amorphous Ta53Ti47 by ML-DFT (r2SCAN) (remark: a learned potential made the glass) => formation energy 0.15 eV atom⁻¹